Estimates, from a fitted model

# ML-estimated forbidden gap [eV]; ML-estimated ΔH_f [eV/atom]; ML-estimated Debye characteristic temperature [kelvin]
RbSbMoO6 is 3.0 -1.9 349
Al0.9Y0.1N is 5.1 -1.6 795
Mo2Pr2O7 is 0.39 -2.8 464
W0.95Mo0.05Cl6 is 2.3 -0.9 153
Ga2Na3As3 is 1.1 -0.50 243
KB2I7 is 3.4 -0.43 98.7
Ag3Sm2CsSe5 is 1.7 -1.3 192
Y0.2VBi0.8O4 is 2.7 -2.2 329